Crystal; Space group; Method; Bulk modulus [GPa]
Na2K2NbO4; P2/c; ML-r2SCAN; 31